A machine-learned model estimated all of the following values to approximate the stated functional; they are not calculations or measurements. Some random noise has been added.

Note that the ML-estimated r2SCAN minimum segregation energy (interface minus semiconductor interior, at the most favourable site) for VGe2 on Si(110) with the Zn_i defect at the interface (remark: an idealized interface) is about -2.4 eV.
As for Pt3Sn(111)/wolframite-type InTaO4(010) with 2.7e14 atoms/cm² of Zr between film and substrate (remark: this method failed a lab check: a work of adhesion's change between two substrates), the relaxed interfacial work of separation with ML-estimated r2SCAN+rVV10 comes out at 2.1 J/m².
Evaluating the pair binding energy (energy of the isolated neutral defects minus that of the neutral pair) for vanadium at a site normally held by Ti paired with Nb occupying one Sr site at nearest-neighbour distance in SrTiO3 with ML-estimated HSE06 gives about 0.3 eV.
Using ML-estimated r2SCAN, we find that the bulk-to-interface segregation energy for the Li/Si(111) interface with the F interstitial (remark: an idealized interface) is about -4.6 eV.
The ML-estimated HSE06 result for the pairing energy (isolated neutral defects minus neutral pair, positive if bound) of one In atom in place of a host Si atom and W at a site normally held by Ge in adjacent positions in the SiGe, ordered as zinc blende (the real alloy is random) lattice is 0.9 eV.
